Q: What does ML-r2SCAN meta-GGA give for orthorhombic Li₂Co₅GeB₂ [Cmc2₁]?
A: The V/N is 9.9 Å³ per atom.

Q: What does ML-r2SCAN meta-GGA give for Sc3Zr4In [R-3m]?
A: The reflectivity at the dip wavelength is 49 %.

Q: What does ML-r2SCAN meta-GGA give for trigonal HoGaCa₂ [P3m1]?
A: The spectral width of the hyperbolic regime is 0.00 eV.

Q: What does ML-r2SCAN meta-GGA give for monoclinic MnRh₈Pt₂ [C2/m]?
A: The lowest Drude plasma frequency is 3.5 eV.